ZrTeO4 [#14] | ML-r2SCAN+U | vib. free energy (50 K): 62.9 meV per atom